Machine-learning estimates, not calculations

{"compound": "alpha-Al2O3", "space_group": "R-3c", "system": "Ge on Al's site next to interstitial Ni", "method": "ML-predicted HSE06", "binding energy of the complex (positive means attraction) for neutral pair from neutral constituents [eV]": 1.04}
{"compound": "4H-silicon carbide", "system": "Al_Si-Sb_Si pair", "method": "ML-HSE06", "binding energy of the complex (positive means attraction) for Al_Si′ + Sb_Si• ⇌ (Al_Si-Sb_Si)× [eV]": 0.41}
{"compound": "aluminum nitride (AlN)", "system": "Na_Al-P_Al pair", "method": "estimated HSE06", "binding energy of the complex (positive means attraction) for neutral pair from neutral constituents [eV]": 7.44}
{"compound": "IGZO (InGaZnO4)", "space_group": "P2/m", "system": "La_Ga-S_O pair, chemically ordered alloy", "method": "ML-estimated HSE06", "binding energy of the complex (positive means attraction) for La_Ga× + S_O•• ⇌ (La_Ga-S_O)•• [eV]": 0.54}